C4Ca3MgO12 [P21] by ML-HSE06 -> electronic permittivity 2.56
Co2SiHgGe20O2 [C2] by ML-HSE06 -> electronic permittivity 16.4
InGa3(BO3)4 [R-3] by ML-r2SCAN -> electronic permittivity 3.42
NaFe(SO4)F·2H2O [P21/m] by ML-r2SCAN+U and HSE06 -> electronic permittivity 2.35
Ga2MnO4 [Ama2] by ML-r2SCANh -> electronic permittivity 3.30
CaFe3O5 [Cmcm] by ML-r2SCAN+U and HSE06 -> electronic permittivity 5.35
NbO8RhSr4 [Cmmm] by ML-HSE06 -> electronic permittivity 4.38
GaVO4 [P63mc] by ML-HSE06 -> electronic permittivity 2.63
Cu2La2O6Sr [I4/mmm] by ML-r2SCAN and HSE06 -> electronic permittivity 4.87
InS3Sb [C2/m] by ML-HSE06 -> electronic permittivity 7.95
CrCuO4 [P21/m] by ML-r2SCANh -> electronic permittivity 4.86
DySCl [P21/c] by ML-r2SCAN -> electronic permittivity 4.67
CdHgSeTe [P21/c] by ML-r2SCAN -> electronic permittivity by r2SCAN 9.2
GaRbTe2 [I-42d] by ML-r2SCAN and r2SCAN+rVV10 -> electronic permittivity 5.99
Na3Li7Mg14Al15P9Se28 [P21] by ML-r2SCAN -> electronic permittivity by r2SCAN 4.83
Al10MgO16 [R3m] by ML-r2SCAN0 -> electronic permittivity 2.78